| Crystal | Space group | Theory | Static dielectric constant |
|---|---|---|---|
| Li2USnSe4 | P2/m | ML-r2SCAN and r2SCAN+rVV10 | 37.1 |
| CaMnFe$_{4}$O$_{8}$ | F$\bar{4}$3m, cubic | ML-r2SCAN+U, with HSE06's ε∞ | 16.6 |
| Bi$_{2}$Sn$_{2}$Te$_{5}$ | Cm, monoclinic | ML-r2SCAN and r2SCAN+rVV10 | 122 |
| KSmP$_{2}$S$_{7}$ | P2$_{1}$/c, monoclinic | ML-r2SCAN and r2SCAN+rVV10 | 8.6 |
| Ba$_{3}$Ca$_{2}$Ge$_{2}$N$_{6}$ | C2/m, monoclinic | ML-r²SCAN | 20.6 |
| YAlO$_{2}$Te | Cmc2$_{1}$, orthorhombic | ML-r²SCAN | 12.6 |
| Al$_{6}$MoO$_{12}$ | R$\bar{3}$, rhombohedral | ML-r2SCANh | 25.5 |
| Cs$_{3}$Sc$_{2}$I$_{9}$ | R$\bar{3}$c, rhombohedral | ML-r2SCAN and r2SCAN+rVV10 | 7.8 |
| Ga$_{2}$GeTe | I$\bar{4}$2d, tetragonal | ML-HSEsol | 15.3 |
| Li2Ni5MnO8 | P4122 | ML-r2SCAN+U and HSE06 | 11.2 |
| NaLuF4 | I41/amd | ML-r²SCAN | 7.8 |
| DyBi$_{2}$O$_{4}$Cl | P4/mmm, tetragonal | ML-r²SCAN | 24.1 |
| La4Zr3O12 | P1 | ML-r2SCAN and HSE06 | 27.3 |
| Sr2(SiO3)F2 | Pbcn | ML-r²SCAN | 8.6 |
| CrTiO$_{3}$ | P1, triclinic | ML-r2SCAN+U and HSE06 | 15.2 |
| La4MnOSe6 | P63mc | ML-r2SCAN and PBEsol+U | 24.8 |